Machine-learning estimates, not calculations

InGaZnO4 in P2/m, Y_Ga substitution next to a V_In vacancy, an ordered alloy | estimated HSE06 | binding energy for E_F pinned at the valence band's top 1.17 eV
rutile GeO2 in P42/mnm, Si_Ge-Sr_Ge pair | ML-HSE06 | defect-pair binding energy for Si_Ge(0) + Sr_Ge(0) → Si_Ge–Sr_Ge(0) 0.55 eV
zinc-blende GaSb, mobile interstitial Co [+2] | ML-predicted HSE06 | hopping barrier for long-range diffusion 0.5 eV
4H-SiC, 1NN complex of one H atom in an interstitial position with one Hf atom in place of a host Si atom | surrogate HSE06 | neutral complex dissociation energy 0.45 eV
zinc-blende InP in F-43m, interstitial C next to interstitial Li | ML-estimated HSE06 | binding energy (positive if they attract) (C_i(0) + Li_i(+1) → C_i–Li_i(+1)) 0.5 eV
Ni, Ni-site C with an adjacent Ni vacancy, fcc | surrogate r2SCAN | migration enthalpy 1.35 eV
monoclinic ZrO2 in P21/c, H at an interstitial site and a single I atom replacing O side by side | surrogate HSE06 | binding energy associated with I_O(+3) + H_i(+1) → I_O–H_i(+4) -0.16 eV
silicon, one Au atom in place of a host Si atom as a nearest neighbour of Pt substituting for Si | ML-predicted HSE06 (remark: shallow levels aren't counted) | thermodynamic 0/-1 level above the valence band 0.57 eV
HfZrO4 in Pc, interstitial Au, q = +1, ordered ferroelectric | ML-HSE06 | diffusion barrier 1.22 eV
hexagonal La2O3, nearest-neighbour configuration of a single C atom replacing La and K substituting for La | estimated HSE06 (remark: shallow levels aren't counted) | transition level for -1/-5 relative to the VBM 4.3 eV
α-Al2O3, silicon replacing an aluminum atom next to an extra, interstitial iron atom | ML-HSE06 | neutral binding energy 1.29 eV
wurtzite GaN in P63mc, Al on the Ga site next to interstitial Cr | ML-HSE06 (remark: shallow levels aren't counted) | transition level above valence band (+2/+1) 1.68 eV